Estimates, from a fitted model

# ML-estimated volume per atom [Å^3]; ML-estimated formation enthalpy [eV atom⁻¹]; ML-estimated Debye temperature Θ_D [K]
PdCuF<sub>6</sub>: 11.9, -1.55, 290
Sr<sub>0.4</sub>Ba<sub>0.6</sub>RuO<sub>3</sub>: 12.9, -2.05, 380
Li<sub>7</sub>GaP<sub>4</sub>: 15.8, -0.76, 515
La<sub>2</sub>SiO<sub>4</sub>(MnN<sub>2</sub>) (No. 14): 13.2, -2.65, 406
Na2LuC2ClO6: 13.7, -2.29, 351
BH4O6SeN2Cl3: 14.0, -0.60, 235
C4ClF: 14.6, -0.15, 222
Sm<sub>3</sub>As<sub>5</sub>Pd<sub>6</sub> (No. 59): 18.1, -0.95, 250
PdH<sub>8</sub>Mn<sub>5</sub>SnCl<sub>3</sub>O: 13.5, -0.65, 304
KLaZnS<sub>3</sub>: 26, -1.77, 238
ScAs<sub>6</sub>IrN<sub>6</sub>F<sub>7</sub>: 16.3, -1.05, 246
CsSi<sub>3</sub>N<sub>7</sub>O<sub>3</sub>: 15.2, -1.10, 415
La2CBr: 25, -1.21, 244
Hf<sub>3</sub>ZrC<sub>4</sub>: 12.8, -1.09, 587
InGeSe<sub>3</sub>: 25, -0.50, 188
Na<sub>2</sub>SrCaSn<sub>8</sub>P<sub>2</sub> (No. 14): 28, -0.43, 204
EuTb<sub>2</sub>Te<sub>4</sub>: 33, -1.68, 176
Tm3VBi5: 27, -0.63, 155
EuNdCuSe<sub>3</sub>: 25, -1.76, 220
Lu<sub>0.97</sub>Eu<sub>0.03</sub>NbO<sub>4</sub>: 12.0, -3.43, 405
Ti<sub>2</sub>Sb<sub>4</sub>C<sub>2</sub>BrO<sub>17</sub>: 13.8, -1.88, 368
SrMgIr<sub>2</sub>O<sub>6</sub>: 11.4, -1.84, 380
NbP<sub>2</sub>Se<sub>8</sub>: 27, -0.34, 171
Ca<sub>4</sub>TaMn<sub>3</sub>O<sub>12</sub>: 11.0, -2.81, 555